Surrogate-model predictions

Within ML-HSE06, a pair made of Mg incorporated on the Al sublattice and In incorporated on the Al sublattice (Mg(Al)–In(Al)) in α-Al2O3 (#167) (remark: shallow levels aren't counted) is found to have a (-/3-) defect level above the top of the valence band of 8.1 eV.
A pair made of Te incorporated on the O sublattice and Ta incorporated on the Hf sublattice (Te(O)–Ta(Hf)) in m-HfO2 was studied in surrogate HSE06 (remark: shallow levels aren't counted), where its (3+/+) defect level above the top of the valence band equals 1.73 eV.